At the ML-r2SCAN+rVV10 level, a (10-14)-oriented RbTbSe₂ surface (R-3m, No. 166) shows a surface energy per unit area of 0.46 J m⁻².

At the ML-r2SCAN level, the (010) surface of CsH₂PO₃ (cesium dihydrogen phosphite) (P2₁/c, No. 14) shows a surface energy per unit area of 0.18 J m⁻².

According to ML-r2SCAN, a (001)-oriented MnGe₃Pd₆Pt₁₀ surface (I4/mmm, No. 139) has a surface energy per unit area of 1.63 J m⁻².

At the ML-r2SCAN level, a (111)-oriented ScMnAl₂ surface (P4/mmm, No. 123) shows a surface energy per unit area of 1.42 J m⁻².